At the ML-r²SCAN level, a neutral zinc vacancy defect (VZn) in monoclinic Ba2CaZn3P8 in No. 14 (Zn-rich) shows a formation energy without structural relaxation of 2.38 eV.

At the ML-r²SCAN level, tetragonal Ba2CaSc2O6 in No. 139 (at 300 K) shows a median mean free path (MFP) of heat-conducting phonons of 15.2 nm.

At the ML-r2SCAN+rVV10 level, BaAuAcSe3 in C2 shows an energy of the next conduction band above the lowest one of 0.51 eV.

At the ML-r2SCAN+rVV10 level, monoclinic CaLa2Th4S12 in No. 8 shows a net spin moment of 0.000 μ_B/atom.

According to ML-r²SCAN, tetragonal Co2RuSc2S in No. 129 has a maximum on-site magnetic moment of 1.39 μB.

According to ML-HSE, the (211) surface of Zn3BN3 in P4/mmm (from the bulk band edges) has a CBM depth below vacuum of 3.48 eV.

At the ML-r²SCAN level, a neutral barium vacancy defect (VBa) in monoclinic Ba2CuSn2F14 in No. 15 (Ba-rich) shows a formation energy without structural relaxation of 15.1 eV.

According to ML-r2SCAN+rVV10, PdSbSe4 in C2/m has a net spin moment of 0.001 μ_B/atom.

At the ML-r²SCAN level, cubic AgPd5Te8 in No. 216 shows a universal anisotropic index of 0.247.

According to ML-r2SCAN+rVV10, tetragonal TlNaSe in No. 129 has a 12 component of the elastic stiffness tensor in Voigt notation of 13 GPa.

According to ML-r²SCAN, tetragonal La2ZrIr4Ge3 in No. 115 has a min. plasma freq. of 2.13 eV.

According to ML-r²SCAN, rhombohedral V7Fe8CuPdRh7 in No. 166 has a reflectivity (650 nm) of 60.6 %.

According to ML-r²SCAN, tetragonal NiAu3Pd6 in No. 99 has a reflectivity (550 nm) of 63.6 %.

At the ML-r²SCAN level, orthorhombic Ru2ZnP in No. 63 shows a reflectivity (633 nm) of 46.6 %.

At the ML-HSE level, a (211)-oriented cubic KAu surface in No. 221 (from the bulk band edges) shows a CBM depth below vacuum of 2.58 eV.

At the ML-r²SCAN level, cubic Sc7MnAg4Ga4 in No. 215 shows a Young's modulus of elasticity of 97 GPa.

At the ML-r2SCAN+rVV10 level, a fcc Ag(111)/Mn5Si3-type Y5Si3(0001) stack shows a ΔΦ (Ag relative to Y5Si3) of 1.87 eV.

At the ML-r²SCAN level, tetragonal SrIr2PtSi in No. 129 shows a reflectivity (650 nm) of 56.9 %.

According to ML-r²SCAN, rhombohedral CaGe2As2 in No. 166 has a F_vib(200 K) of 1.9 meV atom⁻¹.

According to ML-r²SCAN, orthorhombic Mn6Zn9Ag10Au15 in No. 71 has a spin polarization of the current of 31 %.

According to ML-r²SCAN, tetragonal MgYGa2 in No. 123 has an optical dielectric constant (real part, 633 nm) of -3.7.

According to ML-r2SCAN+rVV10, MgTi2Mn3S8 in P21 has an E(lowest non-FM order) − E(FM) of -50 meV per magnetic atom.

According to ML-r²SCAN, monoclinic Yb2Y8Zn24Ru in No. 14 has a B of 77 GPa.

According to ML-r²SCAN, Ti8Cu in I4/mmm has an interband part of Im ε(ω) at a photon energy of 0.5 eV of 95.